Estimates, from a fitted model

compound | ML-estimated fusion temperature [K]
NdGa10Ir2 intermetallic | 1204
Al2Cd2NiO6 | 1734
TmBa6Hg3Co5 intermetallic | 901
CuAlP2Se6 | 909
TlSnI3 | 575
Ba3S2Se | 2128
Mo2Au intermetallic | 1936
Ru7Si3 (ruthenium silicide) | 1982
Ni0.93Te0.75S0.25 | 1231
Cs3ZnI5 (cesium zinc iodide) | 779
RuIn2 intermetallic | 1379
Co3Ge | 1351
AlRh2 intermetallic | 1880
B3Mo7 | 2528
Er5Si3 (erbium silicide) | 2146
MnGeAu (space group Pnma) | 998